Estimates, from a fitted model

Columns: ML-estimated Debye temperature Θ_D [kelvin]; ML-estimated bulk modulus B [gigapascals]; ML-estimated Young's modulus [GPa]
Eu$_2$NiP$_3$, 293, 70, 106
Ir7Ta3, 371, 320, 452
CuGdCdS$_3$, 248, 65, 71
Pd$_2$CaBi$_2$, 152, 75, 45.0
HfDySi, 282, 90, 141
Ir0.91Te1.2S0.8, 239, 110, 121
Cu$_3$MgY$_2$O$_7$, 467, 130, 161
Ni$_{0.94}$Mn$_{0.06}$F$_2$, 455, 110, 112
HfPRh, 379, 210, 267
MgPtTm$_4$, 202, 69, 83
YScBa$_2$O$_6$ (P2$_1$/c), 417, 120, 157
Ga1.95Al0.05O3, 563, 190, 224
IrMnTb$_4$, 184, 65, 66
PdLi$_2$O$_3$, 478, 110, 140
LuRbSiS$_4$, 221, 28, 39.5
In$_{0.64}$Ga$_{0.36}$AgTe$_2$, 166, 37, 42.0